Machine-learning estimates, not calculations

Al_Mo-Zr_Mo in 2H-moly disulfide (P6₃/mmc, hexagonal) was studied in ML-predicted HSE06, where its pair binding energy for Al_Mo (q = -2) + Zr_Mo (q = -2) -> (Al_Mo–Zr_Mo) (q = -4) (energy released on pairing) equals -1.41 eV.
C_Mg-Cl_O in rock-salt magnesium monoxide was studied in ML-predicted HSE06 (remark: shallow levels aren't counted), where its (−1/−2) CTL below the CBM equals 0.71 eV.
Molybdenum interstitial migration in hexagonal zinc monoxide (ZnO) (P6₃mc, hexagonal) (wurtzite, +4 charge state) was studied in ML-estimated r2SCAN, where its migration barrier equals 1.36 eV.
As_O-Cd_Hf in monoclinic hafnium zirconate (HfZrO₄) (Pc, monoclinic) (an ordered alloy) was studied in ML-HSE06, where its pair binding energy for As_O (q = +7) + Cd_Hf (q = -1) -> (As_O–Cd_Hf) (q = +6) (energy released on pairing) equals 2.72 eV.
Within surrogate HSE06, Cd_Ga-In_Ga in zinc-blende gallium monoarsenide is found to have a pair binding energy for Cd_Ga (q = -1) + In_Ga (q = 0) -> (Cd_Ga–In_Ga) (q = -1) (energy released on pairing) of -0.03 eV.
Gold interstitial migration in trigonal silicon(IV) oxide (SiO₂) (P3₂21, trigonal) (α-quartz, +3 charge state) was studied in ML-predicted r2SCAN, where its migration barrier equals 0.65 eV.
Zinc-vacancy-assisted migration of zinc-site germanium in cubic zinc monoselenide (ZnSe) (F-43m, cubic) (zinc-blende, neutral) was studied in estimated r2SCAN, where its migration barrier equals 1.81 eV.
Within ML-estimated r2SCAN, F migration by the vacancy mechanism in Si (Fd-3m) (diamond-cubic, on Si's site, paired with a vacancy of Si, charge +1) is found to have a migration barrier of 2.36 eV.
Hᵢ-Niᵢ in zinc-blende aluminium arsenide was studied in ML-predicted HSE06, where its pair binding energy for Hᵢ (q = -1) + Niᵢ (q = +1) -> (Hᵢ–Niᵢ) (q = 0) (energy released on pairing) equals 0.98 eV.
Within ML-HSE06, Al on Ga's site next to Si on O's site in β-Ga2O3 (C2/m) is found to have a pair binding energy for Al_Ga (q = 0) + Si_O (q = -1) -> (Al_Ga–Si_O) (q = -1) (energy released on pairing) of -0.3 eV.
Within ML-estimated HSE06, Al_Si-Cᵢ in zinc-blende SiGe (F-43m, cubic) (an ordered alloy) is found to have a pair binding energy for Al_Si (q = -1) + Cᵢ (q = 0) -> (Al_Si–Cᵢ) (q = -1) (energy released on pairing) of 0.39 eV.
Within estimated HSE06, Sn on Y's site next to interstitial O in cubic Y2O3 (Ia-3) (remark: shallow levels aren't counted) is found to have a (+2/+1) CTL above the VBM of 0.58 eV.
Within estimated HSE06, beryllium-vacancy-assisted migration of beryllium-site tungsten in hexagonal beryllium monoxide (BeO) (P6₃mc, hexagonal) (wurtzite, -2 charge state) is found to have a migration barrier of 2.97 eV.
Within ML-predicted HSE06, Mg_Zr-Liᵢ in baddeleyite (zirconium(IV) oxide) is found to have a pair binding energy for Mg_Zr (q = -2) + Liᵢ (q = +1) -> (Mg_Zr–Liᵢ) (q = -1) (energy released on pairing) of 1.08 eV.
N_S-Na_W in 2H-tungsten(IV) sulfide (P6₃/mmc, hexagonal) was studied in ML-HSE06 (remark: shallow levels aren't counted), where its (0/−1) CTL above the VBM equals 0.22 eV.
Be_Ti-Be_Ti in anatase titanium(IV) oxide was studied in surrogate HSE06 (remark: shallow levels aren't counted), where its (−2/−4) CTL below the CBM equals 2.03 eV.